Approximate values: calculated results with some random noise added.

Within approximate r2SCAN, the top of the highest hop in which the guest moves for Re migration by the vacancy mechanism in Nb (Im-3m, bcc, on Nb's site, paired with a vacancy of Nb) comes to 1.83 eV.
The value we adopt for the approximate r2SCAN migration barrier (along [1 0 1]) of diffusion of interstitial tantalum in hafnium(IV) oxide (P2<sub>1</sub>/c, no. 14, monoclinic, +2 charge state, unpaired electrons: 1) is about 3.1 eV.
Method: approximate HSE06; property: transition level above valence band (+1/0); structure: B on C's site next to B on Si's site in 3C-SiC (F-43m); value: about -0.1 eV.
Modelling the vacancy–silicon complex (V<sub>O</sub>–Si<sub>Al</sub>) in θ-aluminum(III) oxide (remark: Si_Al–v_O(-4) can rearrange into a lower defect; some electrons of Si_Al–v_O(-4) may be the host's own; Si_Al–v_O(-4) may not be converged) with approximate HSE06, one finds that the metastable transition level below conduction band (-3/-4) is about -0.1 eV.
For the upper bound on the migration barrier (in all three dimensions) for diffusion of interstitial gold in hafnium zirconate (Pc, no. 7, ordered ferroelectric, -1 charge state) (remark: In r2SCAN a form with the displaced host atom further from the guest, or the host further rearranged, lies up to 0.1 eV below the lowest compact form), the approximate r2SCAN value is 2.25 eV.
For a system consisting of diffusion of interstitial nitrogen in elemental silicon (-1 charge state), the approximate r2SCAN migration barrier (in all three dimensions) is about 0.26 eV.
What does approximate r2SCAN give for the migration barrier (in all three dimensions) of diffusion of interstitial lanthanum in tin(IV) oxide (P4<sub>2</sub>/mnm, no. 136, rutile, +3 charge state) (remark: The lowest form's or the saddle's largest moves, in the smaller cell and then in HSE06, add up to over 0.8 Å, so HSE06's value is less sure)? about 2.16 eV.
We consider substitutional Sn on Ge or Si sites at the Ge/Si(001) interface (1.69×10¹⁴ cm⁻²), for which the approximate HSE06 energy relative to the main interface site (in place of Ge, in the second atomic layer of Ge) is -0.03 eV.
In approximate r2SCAN, the upper bound on the migration barrier (in all three dimensions) associated with diffusion of interstitial arsenic in gallium sesquioxide (C2/m, no. 12, β-phase, +3 charge state) is about 2.16 eV.
Note that the approximate HSE06 top of the highest hop in which the guest moves for diffusion of the F<sub>O</sub>-V<sub>O</sub> complex in tin(IV) oxide (P4<sub>2</sub>/mnm, no. 136, rutile, +1 charge state) (remark: The lowest form has the vacancy as far from the guest as the definition allows, so they may repel, and be kept together only by the definition; In r2SCAN, at the highest saddle, a mostly filled level lies 0.13 eV above the host's conduction edge, so with that method's gap the defect may not hold this charge there) is 2.0 eV.
Going by approximate r2SCAN, the segregation energy (from the interior of In0.25Ga0.75As) for the P-on-As substitutional defect at the interface of In<sub>0.25</sub>Ga<sub>0.75</sub>As on (001)-oriented GaAs (1.56×10¹⁴ cm⁻²) should be about 0.0 eV.
The approximate r2SCAN value of the partition energy (inside Ge less inside Si) for substitutional Be on Ge or Si sites at the Ge/Si(001) interface (1.69×10¹⁴ cm⁻²) is about -1.3 eV.
In this work, the segregation energy (from the interior of Si) for the Si<sub>0.5</sub>Ge<sub>0.5</sub>/Si(001) heterostructure with an interfacial Ge or Si atom replaced by S (1.69×10¹⁴ cm⁻²) (remark: the alloy is an ordered stand-in) at the approximate HSE06 level is about 0.0 eV.
Question: For F migration by the interstitial mechanism in TiO2 (I41/amd, anatase, charge +1) (remark: At the highest saddle the closed shell isn't the lowest electronic state), what is the upper bound on the migration barrier (in all three dimensions) in approximate r2SCAN? Answer: 3.3 eV.
For the zirconium–boron complex (Zr<sub>Al</sub>–B<sub>Al</sub>) in aluminium nitride, approximate HSE06 gives the transition level above valence band (0/-1) as about 4.85 eV.
